{"compound": "Cu(001) on Na2O(111) (antifluorite structure)", "method": "ML-r²SCAN+rVV10 with HSE06 band edges", "n-type barrier height [eV]": 2.47}
{"compound": "triclinic K3N2Rb3Se6Te2", "space_group": "P-1, No. 2", "method": "ML-r²SCAN+rVV10", "estimated bandgap energy [eV]": 1.29}
{"compound": "hexagonal BiC2Hf4P", "space_group": "P-6m2, No. 187", "system": "interchange of one C atom and one Bi atom, charge: 0", "method": "ML-r2SCAN", "formation energy of a close antisite pair [eV]": 3.75}
{"compound": "orthorhombic O7SbSm3", "space_group": "C2221, No. 20", "method": "ML-r2SCAN", "clamped-ion permittivity ε_∞ computed with the r2SCAN functional": 4.05}
{"compound": "trigonal O6SnSrTe", "space_group": "P312, No. 149", "system": "substitutional N on the O site (N_O)", "method": "ML-DD-RSH-CAM", "remark": "further charges may be stable", "trap level E_t − E_v (0/+) [eV]": 2.67}
{"compound": "non-crystalline Te-Si-Ga-As-S (31 at.% Si, 21 at.% Ga, 6 at.% As and 5 at.% S, balance Te)", "method": "an ML model of a learned potential", "volumetric mass density [g/cm³]": 4.40}
{"compound": "non-crystalline Se-Si-As (15 at.% Si and 13 at.% As, balance Se)", "method": "ML-r²SCAN+D3", "remark": "a learned potential made the glass", "E_form [eV atom⁻¹]": -0.17}
{"compound": "tin dioxide (101)/lanthanum monoselenide (100) junction", "method": "ML-r²SCAN+rVV10", "remark": "this method failed a lab check", "work of separation [J m-2]": 2.67}
{"compound": "aluminum arsenide/aluminum arsenide interface, strained to Al0.5625Ga0.4375As (001)", "method": "ML-HSE06 with spin–orbit coupling", "remark": "this method failed a lab check", "valence band lineup (first layer measured from the second layer) [eV]": 0.00}
{"compound": "P63/mmc Na3As(0001) on I-42d ZnGeAs2(101), fit 2", "method": "ML-r²SCAN+rVV10 with HSE06 band edges", "valence band lineup (Na3As measured from ZnGeAs2) [eV]": -0.07}
{"compound": "strontium titanate (110)/tellurium (10-10) junction", "method": "ML-r²SCAN+rVV10 with HSE06 band edges", "valence band lineup (SrTiO3 measured from Te) [eV]": -2.36}
{"compound": "Rb2Na2Zn6S6O23", "space_group": "P-1", "system": "(01-2) surface", "method": "ML-r2SCAN", "IP [eV]": 6.40}
{"compound": "trigonal Br3Fr2K", "space_group": "P-3m1, No. 164", "method": "ML-r2SCAN", "shear modulus [GPa]": 5.5}
{"compound": "tetragonal As4BeSn2Zn", "space_group": "I-4, No. 82", "system": "substitutional Cu on the Zn site (Cu_Zn)", "method": "ML-r²SCAN with HSE06 band edges", "remark": "further charges may be stable", "trap level E_t − E_v (0/+) [eV]": 0.01}
{"compound": "ZnC4H2O4(H2O)2 bilayer", "method": "ML-r²SCAN+rVV10", "remark": "this method failed a lab check", "work of separation [J m-2]": 0.621}
{"compound": "monoclinic AcCl3", "space_group": "P21/c, No. 14", "method": "ML-r²SCAN+rVV10", "effective mass (holes) [m_0]": 2.90}
{"compound": "monoclinic Cu4MgSi", "space_group": "C2/m, No. 12", "method": "ML-r2SCAN", "estimated bandgap energy [eV]": 0.00}
{"compound": "In0.125Ga0.875As0.4375P0.5625/Al0.3125Ga0.6875P interface, strained to GaAs0.3125P0.6875 (001)", "method": "ML-HSE06 with spin–orbit coupling", "remark": "this method failed a lab check", "conduction band lineup (Al0.3125Ga0.6875P measured from In0.125Ga0.875As0.4375P0.5625) [eV]": -0.23}
{"compound": "Nd10S19", "space_group": "P42/n", "system": "interstitial H, in the growth that favours it most", "method": "ML-r²SCAN with HSE06 band edges", "remark": "further charges may be stable", "formation energy with the Fermi level at midgap [eV]": 1.06}
{"compound": "C9H15N3O6S", "space_group": "P-1", "method": "ML-r2SCAN", "mean linear CTE at 300 K [ppm/°C]": 20.3}
{"compound": "SrCdHfN", "space_group": "P4/nmm", "method": "ML-r2SCAN", "plasma frequency [eV]": 3.93}
{"compound": "orthorhombic CaRh2Y", "space_group": "Cmcm, No. 63", "method": "ML-r2SCAN", "B_0 [GPa]": 83}
{"compound": "tetragonal Be2Cd3P20Si6Zn5", "space_group": "I-4, No. 82", "method": "ML-HSEsol", "remark": "without LO-TO splitting", "maximum zone-center phonon frequency (no LO-TO splitting) [cm⁻¹]": 565}
{"compound": "crystalline W3TaN4 electrode on alumina", "method": "ML-r2SCAN", "remark": "a learned potential made the glass; this method failed a lab check", "WF_eff [eV]": 5.04}
{"compound": "cesium (110)/cubic cesium lead bromide (100) junction", "method": "ML-r²SCAN+rVV10", "remark": "this method failed a lab check", "work of separation [J m-2]": 0.54}
{"compound": "Pd3Ta electrode on alumina", "method": "ML-r2SCAN", "remark": "a learned potential made the glass", "W_sep (unrelaxed) [J m-2]": 1.30}
{"compound": "amorphous Al41Ti31Zr17La11 oxide", "method": "ML-r²SCAN with HSE06's shift", "remark": "a learned potential made the glass; this method failed a lab check", "estimated Tauc bandgap E_g [eV]": 4.43}
{"compound": "Si0.46875Ge0.53125/AlP0.75Sb0.25 interface, strained to Ge (001)", "method": "ML-HSE06 with spin–orbit coupling", "remark": "this method failed a lab check", "valence band lineup (Si0.46875Ge0.53125 measured from AlP0.75Sb0.25) [eV]": 0.59}
{"compound": "Pm-3m PdCu3(110) on Fd-3m C(110)", "method": "ML-r²SCAN+rVV10", "remark": "this method failed a lab check", "work of separation [J m-2]": 3.52}
{"compound": "β-Al1.25Ga0.75O3/β-Al0.5Ga1.5O3 interface, strained to β-Al0.75Ga1.25O3 (−201)", "method": "an ML model of a dielectric-dependent hybrid with spin–orbit coupling", "remark": "this method failed a lab check", "valence band lineup (β-Al1.25Ga0.75O3 measured from β-Al0.5Ga1.5O3) [eV]": -0.26}
{"compound": "trigonal CaGa2Se4", "space_group": "P-3m1, No. 164", "system": "300 K", "method": "ML-r²SCAN+rVV10", "lattice contribution to thermal conductivity in the isotopically pure limit [W/(m·K)]": 8.0}
{"compound": "FrBaPSe4", "space_group": "P21/m", "method": "ML-r²SCAN+rVV10", "remark": "without LO-TO splitting", "maximum zone-center phonon frequency (no LO-TO splitting) [cm⁻¹]": 438}